Learned estimates of DFT results for real and hypothetical materials

ML-r2SCAN run on triclinic Ag6Cu2Mg2YF24 (space group P1) finished: spacing of the two lowest conduction bands in the spin channel of the CBM = 0.10 eV
ML-r²SCAN+rVV10 run on C2 BaTi2O5(001) on F-43m BeS(111)B, fit 2 finished: smallest cross-interface atomic separation = 1.51 Å
ML-r2SCAN run on Ca4AgAl3 (space group Pmm2) finished: elastic modulus c13 = 26 GPa
ML-r2SCAN run on Mn3Y2S2 (space group R-3m) finished: imaginary dielectric function ε_2 (interband only) at 5 eV = 6.52